Surrogate-model predictions

{"compound": "monoclinic HfO2", "space_group": "P21/c", "system": "N on O's site next to Sn on Hf's site", "method": "ML-HSE06", "remark": "shallow levels aren't counted", "(4+/3+) level relative to the valence band maximum [eV]": 1.08}